Rough figures, taken from calculations and perturbed at random

A boron–silicon defect pair (B_Si–Si_i) in elemental silicon-I was studied in approximate HSE, where its Eb (B_Si[−] + Si_i[2+] ⇌ (B_Si–Si_i)[+], > 0 is attractive) equals 1.42 eV.
A beryllium–zinc defect pair (Be_Al–Zn_Al) in wurtzite aluminium nitride was studied in approximate HSE, where its Eb (Be_Al[0] + Zn_Al[+] ⇌ (Be_Al–Zn_Al)[+], > 0 is attractive) equals -0.07 eV.